compound, method, remark, real part of the refractive index at 633 nm
amorphous aluminum silicon sodium oxide (Al0.74Si0.15Na0.11O1.465), ML-r2SCAN with HSE06's shift, a learned potential made the glass; this method failed a lab check, 1.61
amorphous zinc gallium magnesium oxide (Zn0.58Ga0.26Mg0.16O1.13), ML-r2SCAN with HSE06's shift, a learned potential made the glass; this method failed a lab check, 1.93
amorphous hafnium aluminum yttrium oxide (Hf0.51Al0.34Y0.15O1.755), ML-r2SCAN with HSE06's shift, a learned potential made the glass; this method failed a lab check, 1.96
a-Lu42.6O44.2N13.2, ML-r2SCAN with HSE06's shift, a learned potential made the glass; this method failed a lab check, 2.18
amorphous Hf69Si31 oxynitride with 50% N, ML-r2SCAN with HSE06's shift, a learned potential made the glass; this method failed a lab check, 2.28
a-(Hf0.75Ti0.25)O2, ML-r2SCAN with HSE06's shift, a learned potential made the glass; this method failed a lab check, 2.17
amorphous titanium aluminum oxide (Ti0.67Al0.33O1.835), ML-r2SCAN with HSE06's shift, a learned potential made the glass; this method failed a lab check, 2.20
amorphous Ta76Cu24 oxide, ML-r2SCAN with HSE06's shift, a learned potential made the glass; this method failed a lab check, 2.12
amorphous niobium hafnium zirconium titanium oxide (Nb0.63Hf0.17Zr0.13Ti0.07O2.315), ML-r2SCAN with HSE06's shift, a learned potential made the glass; this method failed a lab check, 2.17
amorphous Si52Ca43P5 oxide, ML-r2SCAN with HSE06's shift, a learned potential made the glass; this method failed a lab check, 1.62
amorphous Sn59Zn18Si14In9 oxide, ML-r2SCAN with HSE06's shift, a learned potential made the glass; this method failed a lab check, 1.98
amorphous Hf77Sc14Al9 oxynitride with 22% N, ML-r2SCAN with HSE06's shift, a learned potential made the glass; this method failed a lab check, 2.23
amorphous titanium tungsten oxide (Ti0.56W0.44O2.44), ML-r2SCAN with HSE06's shift, a learned potential made the glass; this method failed a lab check, 2.13
amorphous hafnium indium tin oxide (Hf0.61In0.33Sn0.06O1.835), ML-r2SCAN with HSE06's shift, a learned potential made the glass; this method failed a lab check, 2.07
amorphous Ni64P20Te16 oxide, ML-r2SCAN with HSE06's shift, a learned potential made the glass; this method failed a lab check, 1.89
amorphous tin indium tungsten zinc oxide (Sn0.51In0.29W0.14Zn0.06O1.935), ML-r2SCAN with HSE06's shift, a learned potential made the glass; this method failed a lab check, 2.07
amorphous Ti44Hf30Ni26 oxide, ML-r2SCAN with HSE06's shift, a learned potential made the glass; this method failed a lab check, 2.21
a-B18.2Zr18.2Hf5O29.4N29.4, ML-r2SCAN with HSE06's shift, a learned potential made the glass; this method failed a lab check, 2.30
amorphous hafnium zirconium tantalum oxide (Hf0.73Zr0.2Ta0.07O2.035), ML-r2SCAN with HSE06's shift, a learned potential made the glass; this method failed a lab check, 2.12
"a-Si0.289C0.241N0.47:H (17 at.% H, 2.176 g/cc)", ML-r2SCAN with HSE06's shift, a learned potential made the glass; this method failed a lab check, 1.97
"a-Si-Ti-N-O (16 at.% Ti, 15 at.% N and 5 at.% O, balance Si, 2.283 g/cc)", ML-r2SCAN with HSE06's shift, a learned potential made the glass; this method failed a lab check, 3.4
amorphous La68Co32 oxynitride with 39% N, ML-r2SCAN with HSE06's shift, a learned potential made the glass; this method failed a lab check, 2.34
amorphous W35Ge31Ta29Ga5 oxide, ML-r2SCAN with HSE06's shift, a learned potential made the glass; this method failed a lab check, 1.86
a-Si31.9P2.4O57.9N7.9, ML-r2SCAN with HSE06's shift, a learned potential made the glass; this method failed a lab check, 1.53